Surrogate-model predictions

| crystal | symmetry | system | theory | remark | result |
|---|---|---|---|---|---|
| monoclinic HfO2 | P21/c | first-neighbour pair formed by Be on the Hf sublattice and a single F atom replacing O | ML-HSE06 | shallow levels aren't counted | +2/+1 level below the conduction band minimum 5.25 eV |
| tetragonal GeO2 | - | extra, interstitial C atom beside a F_O substitution | estimated HSE06 | shallow levels aren't counted | transition level below conduction band (+1/-1) 0.16 eV |
| wurtzite AlN | P63mc | nearest-neighbor pair of Nb replacing an Al atom and Hf on the Al site | ML-predicted HSE06 | shallow levels aren't counted | charge transition level (+1/0) below the conduction band minimum 1.27 eV |
| wurtzite GaN | P63mc | Re on Ga's site next to interstitial Ga | surrogate HSE06 | shallow levels aren't counted | 0/-1 transition level relative to the CBM (downward) 0.11 eV |
| cubic BN | - | As_N-S_N complex | ML-predicted HSE06 | shallow levels aren't counted | charge transition level (+2/+1) below the conduction band minimum 5.44 eV |
| germanium | - | first-neighbour pair formed by N occupying one Ge site and an interstitial C atom | ML-HSE06 | shallow levels aren't counted | charge transition level (+1/0) below the conduction band minimum 0.62 eV |
| Hf0.5Zr0.5O2 in hafnia's polar orthorhombic form, with Hf and Zr in alternate (001) planes | - | 1NN complex of Ge on the Zr sublattice with a single Mg atom replacing Zr | surrogate HSE06 | shallow levels aren't counted | transition level below conduction band (0/-2) 4.18 eV |
| α-Al2O3 | - | B_Al-V_O complex | estimated HSE06 | shallow levels aren't counted | energy of the +3/+2 transition below the conduction band bottom 7.91 eV |
| rutile SnO2 | P42/mnm | Ga on Sn's site next to W on Sn's site | surrogate HSE06 | shallow levels aren't counted | transition level below conduction band (+1/0) 0.14 eV |
| diamond | - | single Mg atom replacing C directly beside a single Na interstitial | surrogate HSE06 | shallow levels aren't counted | E_C − ε(+1/0) 3.82 eV |
| bixbyite Sc2O3 | - | Re at a site normally held by Sc as a nearest neighbour of the O monovacancy | estimated HSE06 | shallow levels aren't counted | transition level below conduction band (-1/-2) 0.57 eV |
| bixbyite In2O3 | - | Si_O-Cu_i pair | estimated HSE06 | shallow levels aren't counted | ε(+1/0) measured down from the conduction band edge 0.49 eV |
| monoclinic ZrO2 | - | Fe_Zr-Mg_Zr pair | ML-estimated HSE06 | shallow levels aren't counted | charge transition level (-3/-4) below the conduction band minimum 1.45 eV |
| zinc-blende SiGe | F-43m | single Ta atom replacing Si paired with a single S atom replacing Si at nearest-neighbour distance, an ordered alloy | ML-HSE06 | shallow levels aren't counted | ε(+1/0) measured down from the conduction band edge 0.34 eV |
| molybdenite (MoS2) | P63/mmc | complex of substitutional C on the S sublattice and a Cr_i interstitial | surrogate HSE06 | shallow levels aren't counted | +1/0 level below the conduction band minimum 1.02 eV |
| sinoite (Si2N2O) | - | Ga_Si substitutional defect in the first coordination shell of the C_N substitutional defect | ML-estimated HSE06 | shallow levels aren't counted | E_C − ε(+1/0) 6.27 eV |